Surrogate-model predictions

1. wurtzite GaN, single H interstitial in the first coordination shell of a single Na atom replacing Ga: estimated HSE06 binding energy (attraction positive) for Na_Ga(-1) + H_i(+1) → Na_Ga–H_i(0) 1.82 eV
2. litharge-type SnO, complex of substitutional Y on the Sn site and the Zr-on-Sn substitution at nearest-neighbour separation: estimated HSE06 binding energy associated with Y_Sn(+1) + Zr_Sn(0) → Y_Sn–Zr_Sn(+1) 0.02 eV
3. B4 ZnO, 1NN complex of Lu on the Zn sublattice with N occupying one O site: estimated HSE06 binding energy (positive if they attract) (between neutral defects) 1.81 eV
4. monoclinic HfO2, empty O lattice site immediately neighbouring an interstitial Li atom: surrogate HSE06 binding energy (positive if they attract) (v_O(+2) + Li_i(+1) → v_O–Li_i(+3)) -0.17 eV
5. bromellite (BeO), La on Be's site next to interstitial Na: surrogate HSE06 E_B (neutral) 2.95 eV
6. 4H-SiC (P63mc), one C atom in an interstitial position in the first coordination shell of one F atom in place of a host C atom: ML-estimated HSE06 binding energy (positive if they attract) (F_C(+1) + C_i(+1) → F_C–C_i(+2)) 2.88 eV
7. diamond-cubic Ge (Fd-3m), first-neighbour pair formed by the F_Ge substitutional defect and Sn on the Ge sublattice: ML-HSE06 binding energy (Fermi level at the conduction band's bottom) 0.74 eV
8. InGaZnO4 (P2/m), first-neighbour pair formed by a single Sn atom replacing Zn and Sb substituting for Zn, an ordered alloy: ML-HSE06 binding energy for Sb_Zn(+1) + Sn_Zn(+1) → Sb_Zn–Sn_Zn(+2) -0.27 eV
9. zinc-blende InP (F-43m), Zn at an In site beside a Sb atom occupying an In site: surrogate HSE06 energy gain upon Sb_In(+1) + Zn_In(-1) → Sb_In–Zn_In(0) 0.34 eV
10. cubic Sc2O3 (Ia-3), Ge occupying one Sc site with Be substituting for Sc as its nearest neighbour: ML-HSE06 binding energy with pair and constituents neutral 4.17 eV
11. cubic ZnTe, P on the Te site next to an extra, interstitial Na atom: ML-predicted HSE06 binding energy with pair and constituents neutral 2.73 eV
12. α-Al2O3, nearest-neighbour pair of the Fe_Al substitutional defect and one O atom in an interstitial position: ML-HSE06 binding energy associated with Fe_Al(0) + O_i(+1) → Fe_Al–O_i(+1) 0.62 eV
13. cubic diamond (C), Ge_C substitution paired with a F atom at an interstitial site: ML-HSE06 binding energy of the neutral pair 0.41 eV
14. beta-Ga2O3 (C2/m), 1NN complex of the B-on-Ga substitution with the Ti-on-Ga substitution: estimated HSE06 binding energy of the +1 complex 0.15 eV
15. rutile GeO2, In-on-Ge substitution and the B-on-Ge substitution on neighbouring sites: surrogate HSE06 binding energy, neutral complex from neutral partners 1.15 eV
16. zinc-blende SiGe (F-43m), yttrium in place of one germanium atom paired with a lithium atom at an interstitial site, an ordered alloy: ML-HSE06 pair binding energy for a Fermi level at the valence band's top 0.34 eV
17. bulk 2H-MoS2, substitutional Ti on the Mo sublattice beside Nb substituting for Mo: ML-estimated HSE06 fixed-charge binding energy (q = -3) -1.02 eV
18. α-quartz SiO2, Sr_Si-Zn_Si pair: ML-HSE06 binding energy (positive if they attract) (Fermi level at the valence band's top) 2.05 eV
19. CuAu-type InGaAs2, Cl_As substitution paired with a Mn atom at an interstitial site, an ordered alloy: ML-HSE06 pair binding energy for a Fermi level at the conduction band's bottom 0.64 eV
20. wurtzite AlN (P63mc), Sc on Al's site next to Sn on Al's site: ML-estimated HSE06 binding energy with the Fermi level at the conduction band's bottom 0.31 eV
21. monoclinic ZrO2 (P21/c), Fe replacing a Zr atom next to In at a Zr site: estimated HSE06 energy released by the reaction Fe_Zr(+1) + In_Zr(+1) → Fe_Zr–In_Zr(+2) 0.23 eV
22. hafnon (HfSiO4), Cl_O-S_O complex: ML-HSE06 binding energy for E_F pinned at the conduction band's bottom 0.05 eV
23. bixbyite In2O3, one Ca atom in place of a host In atom immediately neighbouring a single Sc atom replacing In: surrogate HSE06 fixed-charge binding energy for Ca_In(+1) + Sc_In(0) → Ca_In–Sc_In(+1) 0.47 eV
24. Hf0.5Zr0.5O2 in hafnia's polar orthorhombic form, with Hf and Zr in alternate (001) planes, P on O's site next to Ta on Hf's site: ML-predicted HSE06 stabilization energy of the pair in P_O(-1) + Ta_Hf(-1) → P_O–Ta_Hf(-2) 0.62 eV
25. hexagonal La2O3, single F interstitial and one S atom in place of a host O atom on neighbouring sites: ML-HSE06 binding energy (positive if they attract) (S_O(0) + F_i(-1) → S_O–F_i(-1)) 0.43 eV
26. bulk hexagonal BN, complex of an As_N substitution and an extra, interstitial H atom: estimated HSE06 binding energy (positive if they attract) (As_N(0) + H_i(+1) → As_N–H_i(+1)) 1.1 eV
27. diamond cubic Si, C_Si substitutional defect paired with P on the Si sublattice at nearest-neighbour distance: ML-estimated HSE06 charge-conserving binding energy for C_Si(0) + P_Si(+1) + 2 e⁻ → C_Si–P_Si(-1) 0.17 eV
28. rhombohedral LaAlO3, Cu in place of one Al atom paired with substitutional K on the La sublattice: ML-estimated HSE06 energy released by the reaction Cu_Al(+1) + K_La(0) → Cu_Al–K_La(+1) 0.42 eV
29. MgO (Fm-3m), niobium substituting for magnesium beside chlorine at an oxygen site: estimated HSE06 energy gain upon Cl_O(+1) + Nb_Mg(0) + e⁻ → Cl_O–Nb_Mg(0) 0.71 eV
30. cubic CdTe, Ag on Cd's site next to P on Te's site: ML-estimated HSE06 defect-pair binding energy for Ag_Cd(-1) + P_Te(-1) → Ag_Cd–P_Te(-2) -0.32 eV
31. β-Si3N4, Hf_Si-C_i pair: ML-predicted HSE06 binding energy (positive if they attract) (Hf_Si(0) + C_i(-1) → Hf_Si–C_i(-1)) 1.12 eV
32. 3C-GaP, complex of substitutional As on the P sublattice and a Ga vacancy: surrogate HSE06 E_B (neutral) 0.58 eV